1. In2Mo3O12 [C2/c]: ML-r²SCAN polaronic electron mass 10.4 m₀
2. tetragonal GeO6RuTi [#102]: ML-r2SCAN shifted to the HSE06 gap Δn at 589 nm 0.26
3. HgxCd1−xS (x = 0.4375)/Al0.25Ga0.75As0.3125Sb0.6875, (001) orientation, at the in-plane lattice constant of InAs: ML-HSE06 + SOC estimated bandgap of Hg0.4375Cd0.5625S 0.99 eV
4. ScZnSb4 [Immm]: ML-r²SCAN ε_2^inter(0.5 eV) 62
5. orthorhombic InScZnZr [#47]: ML-r²SCAN elastic constant C11 127 GPa
6. ScNi2Al2 [P4/nmm]: ML-r²SCAN reflectivity at the dip 46.3 %
7. monoclinic CrEu7Ga14HfSi15 [#12]: ML-r²SCAN ω_p,max 2.42 eV
8. hexagonal CoPbSr [#194]: ML-r²SCAN elastic constant C33 60 GPa
9. TiN (001)/MgWO4 (−111): ML-r2SCAN+rVV10 equilibrium interface separation d_eq 1.92 Å
10. monoclinic C16Dy3LuTa20 [#8]: ML-r²SCAN universal anisotropy index A^U 0.191
11. tetragonal LiMgMn2Pd3 [#123]: ML-r²SCAN ε_2^inter(0.75 eV) 44.9
12. P41212 SiO2(001) on P2/c ScNbO4(110): ML-r2SCAN+rVV10 with HSE06 band edges conduction band offset (SiO2 relative to ScNbO4) 2.02 eV
13. rhombohedral KO12P3W2 [#167]: ML-r2SCAN+U shifted to the HSE06 gap RI at 589 nm (polarization ⊥ c) 1.80
14. rhombohedral AgGeMgSr [#160]: ML-r²SCAN imaginary part of the dielectric constant at a wavelength of 633 nm 12.7
15. fcc Pt (100) grown on hexagonal K3P (10-10): ML-r2SCAN+rVV10 interface dipole potential 3.99 eV
16. Cr (110)/Li2CO3 (001): ML-r2SCAN+rVV10 (remark: this method failed a lab check) work of adhesion W_ad (at most 2γ_metal) 0.54 J/m^2
17. hexagonal Co3PtZr2 [#194]: ML-r²SCAN R at λ = 550 nm 59.8 %
18. Rh(111) on Nb-ended Nb2AlC(0001) (211 MAX structure): ML-r2SCAN+rVV10 (remark: this method failed a lab check) work of adhesion W_ad (at most 2γ_metal) 5.5 J/m^2
19. tetragonal AgGa2LiS4 [#140], at 300 kelvin: ML-r2SCAN+rVV10 c-axis lattice thermal conductivity 2.20 W/m·K
20. Mg3HfO2(BO3)2 [P21/c]: ML-r2SCAN+rVV10 shifted to the HSE06 gap α_direct at λ = 589 nm 0.0 per μm
21. monoclinic O12Rb2U3W [#12]: ML-r2SCAN+U maximum spin moment within an atomic sphere 0.82 Bohr magnetons
22. BiIrTe6 [R-3]: ML-r²SCAN ρλ along the worst axis 58 ×10⁻¹⁶ Ω m²
23. InP/In0.5Al0.1875Ga0.3125As, (001) orientation, at the in-plane lattice constant of Zn0.625Cd0.375Se: ML-HSE06 + SOC estimated bandgap of In0.5Al0.1875Ga0.3125As 0.97 eV
24. orthorhombic CaFeO4Te [#62], at 300 kelvin: ML-r2SCAN+U anharmonic linewidth/frequency (heat-capacity-weighted, %) 3.38
25. spinel Co2S4Zn: ML-r²SCAN vibrational Helmholtz energy A_vib at 200 K 40.1 meV/atom
26. Cs6Y9Mn10Zn20 [Amm2]: ML-r²SCAN bulk modulus divided by modulus of rigidity 1.72
27. cubic Cl6Cs2ErLi [#225], Se on the Cl site, optimal growth conditions for forming the defect: ML-r2SCAN+rVV10 with HSE06 band edges (remark: further charges may be stable) defect formation energy at the valence band maximum (q = +2) -1.14 eV
28. tetragonal MnNiScSi2 [#119]: ML-r²SCAN R at λ = 650 nm 50.7 %
29. hexagonal Al10Ru2Sc [#187]: ML-r²SCAN ε_2^inter(0.75 eV) 39.0
30. tetragonal As3In4Sb3Sc2 [#115]: ML-r²SCAN calculated density 5.61 g cm⁻³
31. C12H18F2O2 [P21/c]: ML-r2SCAN+rVV10 shifted to the HSE06 gap Abbe number 53.5
32. trigonal Ba3Fe2O9Tm [#156]: ML-r2SCAN+U vibrational Helmholtz energy A_vib at 600 K -82 meV/atom